Compound & Symmetry & Theory & Predicted energy band gap [eV] \\
\hline
ReSb & No. 136 & ML-hybrid DFT (HSE06) & 0.00 \\